Learned estimates of DFT results for possibly hypothetical materials (not simulated directly)

MnTa2O6 (space group Pbcn) / ML-r²SCAN+U / F$_{vib}$(1000 K): -213 meV per atom
monoclinic K$_2$LiRe$_2$F$_{17}$ (space group #12) / ML-r²SCAN / F$_{vib}$(1000 K): -292 meV per atom
cubic IrSi (space group #221) / ML-r²SCAN / F$_{vib}$(1000 K): -362 meV per atom
orthorhombic LiCaBO$_3$ (space group #61) / ML-r²SCAN / F$_{vib}$(1000 K): -143 meV per atom
monoclinic Cu$_5$Au$_2$ (space group #12) / ML-r²SCAN / F$_{vib}$(1000 K): -439 meV per atom
tetragonal CaBi$_2$O$_4$ (space group #80) / ML-r²SCAN / F$_{vib}$(1000 K): -319 meV per atom
hexagonal InMn$_2$ (space group #194) / ML-r²SCAN / F$_{vib}$(1000 K): -431 meV per atom
CuSnSiP3 (space group Cm) / ML-r²SCAN / F$_{vib}$(1000 K): -304 meV per atom
Ca2OsO6 (space group P42/mnm) / ML-r²SCAN / F$_{vib}$(1000 K): -222 meV per atom
NdBiO4 (space group P21/c) / ML-r²SCAN / F$_{vib}$(1000 K): -259 meV per atom
orthorhombic MgO$_3$ (space group #44) / ML-r²SCAN / F$_{vib}$(1000 K): -183 meV per atom
triclinic BaCaSbAs (space group #2) / ML-r²SCAN / F$_{vib}$(1000 K): -496 meV per atom
trigonal CeTiIrO$_6$ (space group #149) / ML-r²SCAN / F$_{vib}$(1000 K): -228 meV per atom
cubic TaPd$_3$ (space group #221) / ML-r²SCAN / F$_{vib}$(1000 K): -436 meV per atom
orthorhombic Cs$_2$Mn$_7$Zn$_{24}$Te$_2$S$_{30}$ (space group #31) / ML-r²SCAN+rVV10 / F$_{vib}$(1000 K): -372 meV per atom
orthorhombic Zn$_2$Sn$_3$Ge$_3$Te$_8$ (space group #26) / ML-r²SCAN+rVV10 / F$_{vib}$(1000 K): -530 meV per atom